Machine-learning estimates for materials that may not exist (not first-principles results):

(NH4)2Rb3Al4AsF22 (P1) was studied in ML-HSE06, where its predicted bandgap equals 6.6 eV. BaSrMnPtO6 (C2/c) was studied in ML-HSE06, where its predicted bandgap equals 2.4 eV. Within ML-GW (G0W0 from r2SCAN), NaHgPS4 (Fmmm) is found to have a predicted bandgap of 3.4 eV. Na3Li3La4O9 (P21/m) was studied in ML-HSE06, where its predicted bandgap equals 4.7 eV. EuSrCu2S2F2 (P4mm) was studied in ML-HSE06, where its predicted bandgap equals 2.2 eV. Within ML-HSE06, Ba2ScReO6 (Fm-3m) is found to have a predicted bandgap of 0.4 eV. La7PtCl12 (R-3) was studied in ML-HSE06, where its predicted bandgap equals 0.1 eV. AgAlSeO (Pna21) was studied in ML-DD-r2SCANH with spin-orbit coupling, where its predicted bandgap equals 2.7 eV. Within ML-HSE06, B10H12N2O (P-1) is found to have a predicted bandgap of 5.2 eV. Within ML-HSE06, Pd2PtAu6 (C2/m) is found to have a predicted bandgap of 0.0 eV. Within ML-HSE06, CaLaZnSbO6 (P-1) is found to have a predicted bandgap of 4.6 eV. Within ML-HSE06, B2Te3O12 (P-3m1) is found to have a predicted bandgap of 3.5 eV.